Estimated by a model fitted to DFT

Within ML-predicted HSE06, Ti on the Hf site next to an extra, interstitial Cu atom in ferroelectric orthorhombic HfO2 (remark: shallow levels aren't counted) is found to have a -2/-3 ionization level above the VBM of 5.39 eV.